## Sc3InAl3Si2 [P-62m]
ML-r²SCAN results
smallest eigenvalue of the unscreened plasma frequency tensor: 2.70 eV